formula & symmetry & system & method & remark & result \\
\hline
K2SnS6O21 & P-3 & - & ML-HSE06 & - & predicted E$_{gap}$ 5.72 eV \\
amorphous Si31S37Te32 & - & - & an ML model of a learned potential & - & specific mass 2.87 g/cc \\
rhombohedral Sc$_3$GaO$_6$ & R$\bar{3}$ & platinum dopant on a scandium site & ML-r2SCAN with HSE06 band edges & further charges may be stable & acceptor ionization energy (0/1−) 3.34 eV \\
cubic vanadium monohydride & P2$_1$3 & - & ML-PBEsol & - & incompressibility 208 GPa \\